Machine-learning estimates for materials that may not exist (not calculations):

With ML-r2SCAN+rVV10, we obtain for a (310) slab of tetragonal Y5Te4S [I4/m, tetragonal] a surface energy of 0.6 J m-2.